Estimated by a model fitted to DFT

* monoclinic Ga2O3, Ba_Ga-Fe_i complex: estimated HSE06 binding energy (positive if they attract) (Ba_Ga(-1) + Fe_i(+2) → Ba_Ga–Fe_i(+1)) 1.14 eV
* h-BN [P63/mmc], complex of one Fe atom in an interstitial position and Co at an interstitial site at nearest-neighbour separation: ML-predicted HSE06 binding energy of the neutral pair 1.69 eV
* 4H-SiC [P63mc], complex of Ru substituting for Si and the Se-on-C substitution at nearest-neighbour separation: ML-predicted HSE06 binding energy (positive if they attract) (Ru_Si(+1) + Se_C(+2) → Ru_Si–Se_C(+3)) -0.43 eV
* rutile (TiO2), S_O-N_i complex: ML-HSE06 charge-neutral pair binding energy 0 eV
* wurtzite ZnO, strontium in place of one zinc atom beside a carbon atom occupying an oxygen site: ML-estimated HSE06 binding energy (positive if they attract) (C_O(+4) + Sr_Zn(0) → C_O–Sr_Zn(+4)) 0.84 eV
* ZrSiO4 [I41/amd], one Be atom in place of a host Zr atom immediately neighbouring As on the Si sublattice: ML-estimated HSE06 binding energy (attraction positive) for As_Si(+1) + Be_Zr(-2) → As_Si–Be_Zr(-1) 1.08 eV
* α-quartz SiO2 [P3221], carbon atom occupying a silicon site next to scandium substituting for silicon: surrogate HSE06 charge-conserving binding energy for C_Si(0) + Sc_Si(0) → C_Si–Sc_Si(0) 1.47 eV
* monoclinic ZrO2, complex of an extra, interstitial N atom and a Na_i interstitial: estimated HSE06 binding energy (positive if they attract) (N_i(+1) + Na_i(+1) → N_i–Na_i(+2)) 0.08 eV
* θ-Al2O3, Be_Al-Li_i complex: ML-HSE06 binding energy when E_F lies at the valence band's top 0 eV
* tungstenite (WS2) [P63/mmc], nearest-neighbor pair of an extra, interstitial fluorine atom and a missing sulfur atom: ML-HSE06 binding energy (positive if they attract) (v_S(0) + F_i(-1) → v_S–F_i(-1)) 0.78 eV
* hexagonal La2O3 [P-3m1], C_O-F_O pair: ML-predicted HSE06 binding energy (positive if they attract) (Fermi level at the conduction band's bottom) 0.15 eV
* wurtzite GaN, nearest-neighbour pair of Zn at a site normally held by Ga and Cd substituting for Ga: ML-predicted HSE06 E_B (neutral) 0.36 eV
* quartz-type GeO2, Ge vacancy beside substitutional Se on the O sublattice: surrogate HSE06 binding energy (positive if they attract) (Se_O(0) + v_Ge(-1) → Se_O–v_Ge(-1)) 4.57 eV
* litharge-type SnO, C interstitial paired with a single Co interstitial at nearest-neighbour distance: surrogate HSE06 binding energy, neutral complex from neutral partners 0.7 eV
* rock-salt MgO, Ge replacing a Mg atom beside F substituting for O: ML-HSE06 binding energy for F_O(+1) + Ge_Mg(0) → F_O–Ge_Mg(+1) 0.5 eV
* rhombohedral perovskite LaAlO3, single Lu atom replacing La directly beside the Ba_Al substitutional defect: surrogate HSE06 binding energy (positive if they attract) (Ba_Al(+2) + Lu_La(0) → Ba_Al–Lu_La(+2)) 0.55 eV
* diamond, substitutional bismuth on the carbon sublattice next to magnesium substituting for carbon: ML-estimated HSE06 association energy for Bi_C(+1) + Mg_C(-2) → Bi_C–Mg_C(-1) 4.34 eV
* diamond cubic Si [Fd-3m], nearest-neighbour pair of Pt on the Si sublattice and Si at an interstitial site: surrogate HSE06 binding energy (positive if they attract) (Pt_Si(0) + Si_i(+2) → Pt_Si–Si_i(+2)) 1.85 eV
* zinc-blende GaAs, yttrium on the gallium site beside aluminum at a gallium site: ML-predicted HSE06 binding energy (positive if they attract) (Fermi level at mid-gap) 0.01 eV
* monoclinic HfO2, niobium atom occupying a hafnium site paired with a copper atom at an interstitial site: estimated HSE06 binding energy for E_F pinned at the host's own trapped hole's level -0.8 eV
* zinc-blende ZnSe [F-43m], Co at an interstitial site adjacent to substitutional Ag on the Zn site: ML-HSE06 pair binding energy (Ag_Zn(0) + Co_i(+1) → Ag_Zn–Co_i(+1)) 0.83 eV
* zinc-blende CdTe, nearest-neighbor pair of Zn on the Cd site and Ag on the Cd site: ML-estimated HSE06 energy gain upon Ag_Cd(0) + Zn_Cd(0) → Ag_Cd–Zn_Cd(0) 0.06 eV
* SiGe, ordered as zinc blende (the real alloy is random), nearest-neighbor pair of an oxygen interstitial and iodine in place of one silicon atom: ML-estimated HSE06 association energy for I_Si(-1) + O_i(0) → I_Si–O_i(-1) 0.31 eV
* bulk 2H-WSe2, B on W's site next to Na on W's site: estimated HSE06 pair binding energy for a Fermi level at mid-gap 1 eV
* bulk 2H-MoS2, Be_Mo-C_S complex: ML-estimated HSE06 charge-conserving binding energy for Be_Mo(0) + C_S(0) + h⁺ → Be_Mo–C_S(+1) 1.52 eV
* sinoite (Si2N2O), F replacing an O atom next to Ge in place of one Si atom: estimated HSE06 binding energy of the pair in charge state +1 0.24 eV
* bixbyite In2O3, C_In-Cu_i pair: ML-estimated HSE06 energy gain upon C_In(+1) + Cu_i(+1) + e⁻ → C_In–Cu_i(+1) 1.32 eV
* wurtzite AlN, C on Al's site next to interstitial Na: estimated HSE06 binding energy (positive if they attract) (between neutral defects) 3.4 eV
* germanium, nearest-neighbor pair of a nitrogen interstitial and aluminum on the germanium site: surrogate HSE06 binding energy (positive if they attract) (Fermi level at the conduction band's bottom) 0.41 eV
* zinc-blende InP, Ag on In's site next to interstitial In: estimated HSE06 charge-neutral pair binding energy 3.21 eV